ML estimates for real and hypothetical materials.

Co₃₄Fe₅₈Ta₈ metallic glass
functional: ML-r2SCAN meta-GGA
remark: a learned potential made the glass
formation energy per atom: 0.1 eV atom⁻¹

a-B₄₁Fe₅₄Ga₅
functional: ML-r2SCAN meta-GGA
remark: a learned potential made the glass
formation energy per atom: 0.0 eV atom⁻¹